Q: What does ML-r²SCAN+rVV10 give for monolayer MoS2 on Re(0001)?
A: The ideal work of separation (unrelaxed) is 1.61 J m-2.

Q: What does ML-r²SCAN+rVV10 give for ML GaS in contact with ZrC(100)?
A: The ideal work of separation (unrelaxed) is 0.50 J m-2.

Q: What does ML-r²SCAN+rVV10 give for ML GaTe in contact with Co(10-10)?
A: The ideal work of separation (unrelaxed) is 1.02 J m-2.

Task: estimate the ML-r²SCAN+rVV10 result for monolayer PbI2 on In(001).
Answer: ideal work of separation (unrelaxed) 0.24 J m-2

Q: What does ML-r²SCAN+rVV10 give for monolayer SnS2 on Ti3C2Cl2?
A: The ideal work of separation (unrelaxed) is 0.23 J m-2.

Q: What does ML-r²SCAN+rVV10 give for ML BiOBr in contact with PtTe?
A: The ideal work of separation (unrelaxed) is 0.24 J m-2.

Task: estimate the ML-r²SCAN+rVV10 result for ML ZrSe2 in contact with Bi(0001).
Answer: ideal work of separation (unrelaxed) 0.33 J m-2

Task: estimate the ML-r²SCAN+rVV10 result for monolayer ZrNCl on VTe2.
Answer: ideal work of separation (unrelaxed) 0.24 J m-2

Q: What does ML-r²SCAN+rVV10 give for monolayer SnO on graphite?
A: The ideal work of separation (unrelaxed) is 0.22 J m-2.

Task: estimate the ML-r²SCAN+rVV10 result for monolayer MoS2 on TiN(100).
Answer: ideal work of separation (unrelaxed) 0.78 J m-2

Q: What does ML-r²SCAN+rVV10 give for ML InSe in contact with W(110)?
A: The ideal work of separation (unrelaxed) is 4.24 J m-2.

Task: estimate the ML-r²SCAN+rVV10 result for ML BiOCl in contact with Sn(100).
Answer: ideal work of separation (unrelaxed) 0.27 J m-2

Q: What does ML-r²SCAN+rVV10 give for ML GaS in contact with Bi(01-12)?
A: The ideal work of separation (unrelaxed) is 0.27 J m-2.

Q: What does ML-r²SCAN+rVV10 give for ML PbI2 in contact with VSe2?
A: The ideal work of separation (unrelaxed) is 0.20 J m-2.

Task: estimate the ML-r²SCAN+rVV10 result for monolayer Bi2Se3 on TiC(100).
Answer: ideal work of separation (unrelaxed) 0.43 J m-2

Q: What does ML-r²SCAN+rVV10 give for monolayer GeS on Rh(100)?
A: The ideal work of separation (unrelaxed) is 3.80 J m-2.

Q: What does ML-r²SCAN+rVV10 give for ML HfSe2 in contact with Au(110)?
A: The ideal work of separation (unrelaxed) is 0.74 J m-2.

Task: estimate the ML-r²SCAN+rVV10 result for ML WSe2 in contact with Mo(110).
Answer: ideal work of separation (unrelaxed) 1.32 J m-2

Task: estimate the ML-r²SCAN+rVV10 result for ML antimonene in contact with Cu(100).
Answer: ideal work of separation (unrelaxed) 1.25 J m-2

Q: What does ML-r²SCAN+rVV10 give for ML PtTe2 in contact with Au(100)?
A: The ideal work of separation (unrelaxed) is 1.06 J m-2.

Q: What does ML-r²SCAN+rVV10 give for ML arsenene in contact with Mo(110)?
A: The ideal work of separation (unrelaxed) is 2.06 J m-2.

Task: estimate the ML-r²SCAN+rVV10 result for ML MoSe2 in contact with TiTe2.
Answer: ideal work of separation (unrelaxed) 0.28 J m-2

Q: What does ML-r²SCAN+rVV10 give for ML GaS in contact with Mg(10-10)?
A: The ideal work of separation (unrelaxed) is 0.28 J m-2.

Q: What does ML-r²SCAN+rVV10 give for ML Bi2Se3 in contact with Cr(110)?
A: The ideal work of separation (unrelaxed) is 5.02 J m-2.

Q: What does ML-r²SCAN+rVV10 give for ML SnSe in contact with Zr(0001)?
A: The ideal work of separation (unrelaxed) is 4.22 J m-2.

Task: estimate the ML-r²SCAN+rVV10 result for ML Bi2Se3 in contact with NbC(100).
Answer: ideal work of separation (unrelaxed) 0.66 J m-2

Task: estimate the ML-r²SCAN+rVV10 result for ML PtTe2 in contact with Cr(110).
Answer: ideal work of separation (unrelaxed) 2.00 J m-2

Task: estimate the ML-r²SCAN+rVV10 result for ML ZrNCl in contact with NiTe2.
Answer: ideal work of separation (unrelaxed) 0.22 J m-2

Task: estimate the ML-r²SCAN+rVV10 result for ML h-BN in contact with VSe2.
Answer: ideal work of separation (unrelaxed) 0.28 J m-2

Q: What does ML-r²SCAN+rVV10 give for ML WSe2 in contact with Ag(110)?
A: The ideal work of separation (unrelaxed) is 0.69 J m-2.

Q: What does ML-r²SCAN+rVV10 give for ML antimonene in contact with Co(0001)?
A: The ideal work of separation (unrelaxed) is 1.45 J m-2.

Q: What does ML-r²SCAN+rVV10 give for ML HfSe2 in contact with AuIn2(111)?
A: The ideal work of separation (unrelaxed) is 0.48 J m-2.